{"compound": "Ba2PtBi2", "space_group": "C2/m, no. 12", "method": "ML-r2SCAN+rVV10", "cohesive energy per atom [eV atom⁻¹]": 4.06}
{"compound": "CeTc2P4Se2Br6", "space_group": "C2/m, no. 12", "method": "ML-r2SCAN+rVV10", "cohesive energy per atom [eV atom⁻¹]": 3.93}